Machine-learning estimates for known or invented materials

When C49 HfGe₂ is calculated with ML-r²SCAN, the elastic constant C13 is 82 GPa. When MnPdRh₂S₈ [P2/m, monoclinic] is calculated with ML-r2SCAN+rVV10, the elastic constant C13 is 67 GPa. When GdScGe [I4/mmm] is calculated with ML-r²SCAN, the elastic constant C13 is 39 GPa. When Fe2NiRu2B2 [Cmmm] is calculated with ML-r²SCAN, the elastic constant C13 is 191 GPa. When Zr6Ni6P6Ir5 [Imm2] is calculated with ML-r²SCAN, the elastic constant C13 is 154 GPa. When TaNb₄Ti₃ [I4/mcm, tetragonal] is calculated with ML-r²SCAN, the elastic constant C13 is 121 GPa. When YZnAgBiAu₄ [R3̄m, rhombohedral] is calculated with ML-r²SCAN, the elastic constant C13 is 73 GPa. We ran ML-r2SCAN+rVV10 on Cu2HfRuS5 [C2] and found that its elastic constant C13 is 51 GPa. We ran ML-r²SCAN on Y₃Mg₃IrScPd [P6̄, hexagonal] and found that its elastic constant C13 is 60 GPa. We ran ML-r²SCAN on PdCd₂InS₄ [Pmn2₁, orthorhombic] and found that its elastic constant C13 is 51 GPa. We ran ML-r²SCAN on Ti₆WV [I4/mmm, tetragonal] and found that its elastic constant C13 is 97 GPa. When CoRuRh6 [P4/mmm] is calculated with ML-r²SCAN, the elastic constant C13 is 198 GPa. We ran ML-r2SCAN+rVV10 on Ca6Te3O2 [I4/mmm] and found that its elastic constant C13 is 28 GPa. When Ca₂Al₃Ga₄Cu₂Pd₅Au₂ [I4̄m2, tetragonal] is calculated with ML-r²SCAN, the elastic constant C13 is 86 GPa. We ran ML-r²SCAN on InHf₂ [P3̄m1, trigonal] and found that its elastic constant C13 is 54 GPa. We ran ML-r²SCAN on CaNi₂Al₉ [P6/mmm, hexagonal] and found that its elastic constant C13 is 50 GPa.